Predictions of a model fitted to DFT for materials that may not exist (not first-principles results):

chalcopyrite-type BeSiP2, Si vacancy (V_Si), growth conditions giving the lowest defect formation energy | ML-r²SCAN with HSE06 band edges (remark: further charges may be stable) | formation energy ΔEf with the Fermi level at the center of the bandgap: 2.71 eV
Na2AuSb (Cmcm, No. 63), C on the Sb site (C_Sb), growth conditions giving the lowest defect formation energy | ML-r²SCAN+rVV10 with HSE06 band edges (remark: further charges may be stable) | formation energy ΔEf with the Fermi level at the center of the bandgap: 3.70 eV
TaRuBi (F-43m), As on Bi's site, in the growth that favours it most | ML-r²SCAN with HSE06 band edges (remark: further charges may be stable) | formation energy ΔEf with the Fermi level at the center of the bandgap: 0.39 eV
CaGaSF (P4/nmm, No. 129), S-on-F antisite (S_F), growth conditions giving the lowest defect formation energy | ML-r²SCAN with HSE06 band edges (remark: further charges may be stable) | formation energy ΔEf with the Fermi level at the center of the bandgap: 1.94 eV
BaSr3Sc4Cr4O16 (P21, No. 4), Sc-on-Cr antisite (Sc_Cr), growth conditions giving the lowest defect formation energy | ML-r²SCAN with HSE06 band edges (remark: further charges may be stable) | formation energy ΔEf with the Fermi level at the center of the bandgap: 0.21 eV
Li2HgP5 (Amm2, No. 38), Li vacancy (V_Li), growth conditions giving the lowest defect formation energy | ML-r²SCAN+rVV10 with HSE06 band edges (remark: further charges may be stable) | formation energy ΔEf with the Fermi level at the center of the bandgap: 0.65 eV
BeSnAs2 (I-42d, No. 122), B on the Sn site (B_Sn), growth conditions giving the lowest defect formation energy | ML-r²SCAN with HSE06 band edges (remark: further charges may be stable) | formation energy ΔEf with the Fermi level at the center of the bandgap: 0.96 eV
Er3Cu3Sb4 (I-43d, No. 220), Sb-on-Er antisite (Sb_Er), growth conditions giving the lowest defect formation energy | ML-r²SCAN with HSE06 band edges (remark: further charges may be stable) | formation energy ΔEf with the Fermi level at the center of the bandgap: 1.58 eV
KTl7U2O10 (Pm), N on O's site | an ML model of the study of a defect (r²SCAN, against HSE06's band edges) (remark: further charges may be stable) | formation energy of the defect with the Fermi level at mid-gap, under growth conditions that favour it: 3.11 eV
SmHgMo2O8 (P-1, No. 2), Sr on the Sm site (Sr_Sm), growth conditions giving the lowest defect formation energy | ML-r²SCAN with HSE06 band edges (remark: further charges may be stable) | formation energy ΔEf with the Fermi level at the center of the bandgap: 0.51 eV
Ta2BaS6 (C2/m, No. 12), Ta vacancy (V_Ta), growth conditions giving the lowest defect formation energy | ML-r²SCAN+rVV10 with HSE06 band edges (remark: further charges may be stable) | formation energy ΔEf with the Fermi level at the center of the bandgap: 2.25 eV
CsLi3Si4O10 (C2/m, No. 12), Cs vacancy (V_Cs), growth conditions giving the lowest defect formation energy | ML-r²SCAN with HSE06 band edges (remark: further charges may be stable) | formation energy ΔEf with the Fermi level at the center of the bandgap: 0.30 eV
ordered MgTe0.2S0.8 (I-4m2, No. 119), S vacancy (V_S), growth conditions giving the lowest defect formation energy | ML-r²SCAN+rVV10 with HSE06 band edges (remark: further charges may be stable) | formation energy ΔEf with the Fermi level at the center of the bandgap: 1.49 eV
Sr2BiVO6 (Fm-3m), C on O's site, in the growth that favours it most | ML-r²SCAN with HSE06 band edges (remark: further charges may be stable) | formation energy ΔEf with the Fermi level at the center of the bandgap: 4.81 eV
AlN (P63mc, No. 186), Gd on the Al site (Gd_Al), growth conditions giving the lowest defect formation energy | ML-r²SCAN with HSE06 band edges (remark: further charges may be stable) | formation energy ΔEf with the Fermi level at the center of the bandgap: 1.96 eV
CaZn3O4 (Cm, No. 8), Hf on the Ca site (Hf_Ca), growth conditions giving the lowest defect formation energy | ML-r²SCAN with HSE06 band edges (remark: further charges may be stable) | formation energy ΔEf with the Fermi level at the center of the bandgap: -1.88 eV
In2Mo3O12 (C2/c, No. 15), interstitial H atom (H_i) | an ML model of the study of a defect (r²SCAN, against HSE06's band edges) (remark: further charges may be stable) | formation energy of the defect with the Fermi level at mid-gap, under growth conditions that favour it: -0.14 eV
AgInTeSe (Cc, No. 9), In-on-Ag antisite (In_Ag), growth conditions giving the lowest defect formation energy | ML-r²SCAN+rVV10 with HSE06 band edges (remark: further charges may be stable) | formation energy ΔEf with the Fermi level at the center of the bandgap: 0.64 eV
Ba2XeO6 (P-3m1, No. 164), Au on the Xe site (Au_Xe), growth conditions giving the lowest defect formation energy | ML-r²SCAN with HSE06 band edges (remark: further charges may be stable) | formation energy ΔEf with the Fermi level at the center of the bandgap: 1.02 eV
CrSbS3 (Pnma, No. 62), Br on the S site (Br_S), growth conditions giving the lowest defect formation energy | ML-r²SCAN+rVV10 with HSE06 band edges (remark: further charges may be stable) | formation energy ΔEf with the Fermi level at the center of the bandgap: 0.69 eV
CaY2S4 (Pnma), N on S's site, in the growth that favours it most | ML-r²SCAN with HSE06 band edges (remark: further charges may be stable) | formation energy ΔEf with the Fermi level at the center of the bandgap: 1.70 eV
Sr8Ca12As10O5 (I4mm, No. 107), interstitial H atom (H_i) | an ML model of the study of a defect (r²SCAN, against HSE06's band edges) (remark: further charges may be stable) | formation energy of the defect with the Fermi level at mid-gap, under growth conditions that favour it: 0.67 eV
SrCuSF (P4/nmm, No. 129), Cl on the S site (Cl_S), growth conditions giving the lowest defect formation energy | ML-r²SCAN with HSE06 band edges (remark: further charges may be stable) | formation energy ΔEf with the Fermi level at the center of the bandgap: 1.86 eV
CuP2Se (Pbca, No. 61), interstitial Al atom (Al_i), growth conditions giving the lowest defect formation energy | ML-r²SCAN+rVV10 with HSE06 band edges (remark: further charges may be stable) | formation energy ΔEf with the Fermi level at the center of the bandgap: 3.26 eV
LiBaSb (P63/mmc), Ba vacancy, in the growth that favours it most | ML-r²SCAN with HSE06 band edges (remark: further charges may be stable) | formation energy ΔEf with the Fermi level at the center of the bandgap: 1.49 eV
KGaSiO4 (R3), interstitial Hf | an ML model of the study of a defect (r²SCAN, against HSE06's band edges) (remark: further charges may be stable) | formation energy of the defect with the Fermi level at mid-gap, under growth conditions that favour it: 2.83 eV
La3PtGa5O14 (P321), interstitial Pt, in the growth that favours it most | ML-r²SCAN with HSE06 band edges (remark: further charges may be stable) | formation energy ΔEf with the Fermi level at the center of the bandgap: 4.01 eV
TaBi3WO10 (R3c, No. 161), Sn on the Bi site (Sn_Bi), growth conditions giving the lowest defect formation energy | ML-r²SCAN+rVV10 with HSE06 band edges (remark: further charges may be stable) | formation energy ΔEf with the Fermi level at the center of the bandgap: 1.18 eV
In2TiO5 (Pnma), Zr on In's site, in the growth that favours it most | ML-r²SCAN with HSE06 band edges (remark: further charges may be stable) | formation energy ΔEf with the Fermi level at the center of the bandgap: -1.29 eV
NbSbO4 (Pna21, No. 33), F on the O site (F_O), growth conditions giving the lowest defect formation energy | ML-r²SCAN with HSE06 band edges (remark: further charges may be stable) | formation energy ΔEf with the Fermi level at the center of the bandgap: -0.27 eV
BeTe (P63mc, No. 186), As on the Te site (As_Te) | an ML model of the study of a defect (r²SCAN+rVV10, against HSE06's band edges) (remark: further charges may be stable) | formation energy of the defect with the Fermi level at mid-gap, under growth conditions that favour it: -0.27 eV
BeZnGe2As4 (I-4, No. 82), As self-interstitial (As_i), growth conditions giving the lowest defect formation energy | ML-r²SCAN+rVV10 with HSE06 band edges (remark: further charges may be stable) | formation energy ΔEf with the Fermi level at the center of the bandgap: 3.44 eV